Machine-learning estimates, not calculations

Fm-3m SrCl2(110) on I-43d Th3Sb4(110) / ML-r2SCAN+rVV10 / work of separation 0.61 J/m²
film of cubic VN(100) on hexagonal BaAg5(0001) / ML-r2SCAN+rVV10 / work of separation 1.31 J/m²
Pm-3m MgAu(110) on Pbcn V2C(010) / ML-r2SCAN+rVV10 / work of separation 2.68 J/m²
film of rhombohedral ZnTiO3(0001) on cubic InAs(111)A / ML-r2SCAN+rVV10 / work of separation 0.91 J/m²
Fm-3m LaMg3(100) on Fm-3m ZrB12(100) / ML-r2SCAN+rVV10 / work of separation 3.22 J/m²
film of hexagonal WN(10-12) on tetragonal Ca4Bi2O(001) / ML-r2SCAN+rVV10 (remark: this method failed a lab check: work of separation) / work of separation 1.65 J/m²
P6/mmm YCu5(0001) on R-3m PtCoO2(11-20) / ML-r2SCAN+rVV10 / work of separation 3.49 J/m²
TiAl(101) on Zr-ended Zr2SnC(0001) (211 MAX structure) / ML-r2SCAN+rVV10 (remark: this method has passed no lab check, and failed one on pairs that react) / work of separation 3.63 J/m²
film of cubic Cu3TaSe4(100) on rhombohedral Ba2NF(10-14) / ML-r2SCAN+rVV10 / work of separation 1.3 J/m²
film of cubic Ag(100) on orthorhombic LaOS(201) / ML-r2SCAN+rVV10 (remark: this method failed a lab check: work of separation) / work of separation 0.79 J/m²
film of monoclinic Ni3Sn4(001) on cubic LaRu2(100) / ML-r2SCAN+rVV10 / work of separation 2.7 J/m²
Cmcm ZrSi(010) on Fd-3m LaRu2(110) / ML-r2SCAN+rVV10 / work of separation 3.57 J/m²
film of cubic Si(110) on monoclinic Bi2In4S9(100) / ML-r2SCAN+rVV10 / work of separation 0.99 J/m²
P63/mmc ScAl3C3(0001) on F-43m BAs(111)B / ML-r2SCAN+rVV10 / work of separation 3.28 J/m²
film of cubic NdZn(111) on W(110) [Im-3m] / ML-r2SCAN+rVV10 / work of separation 3.53 J/m²
P63/mmc La(0001) on Im-3m Na(111) / ML-r2SCAN+rVV10 / work of separation 0.8 J/m²